At ambient conditions the ML-estimated lattice parameter c of Li3Nd9B8O27 (P-62m) is 4.047 Å.
Note that the room-temperature ML-estimated band gap of Li2CdGe0.6Sn0.4Te4 is 0.84 eV.
In what follows, the ML-estimated band gap E_g of Pr7Nb2BO17 is taken as 3.5 electronvolts.
Sample: Pr5N2Cl9 (P-1). Known ML-estimated average atomic volume: 24 Å³.
Lab notebook, p. 12: Cs4AgW2I12Br, ML-estimated formation energy = -0.97 eV/atom
One useful number: Sb2I has an ML-estimated mean atomic volume of 34 Å³.
Inset: Cu13C2; ML-estimated φ = 6.0 electron-volts.
Caption: Zr10Mo4H4O4 unit cell. ML-estimated melting point: 1600 K.
The room-temperature ML-estimated band gap in GaN0.9999C0.0001 is 3.3 eV.
Short answer: ML-estimated band-gap energy of Al0.94B0.06N is 5.68 electronvolts.
At 300 K, PdSi3 has an ML-estimated enthalpy of formation ΔH_f of -0.21 eV/atom.
ML-estimated Debye temperature Θ_D of LaAl0.62Si1.38 at 300 K: 301 K
> what's the room-temperature ML-estimated band-gap energy of SrS0.85O0.15 (F-43m)?
4.18 eV
For the model, Ca0.0232Mn0.5568Cu1.45As0.97 gets an ML-estimated highest phonon frequency of 232 cm⁻¹.
Key facts about Fe2.5Ga0.99Al0.01
• ML-estimated elastic constant C11: 179 GPa
KCeS4 has an ML-estimated band gap of 1.80 electron volts at room temperature.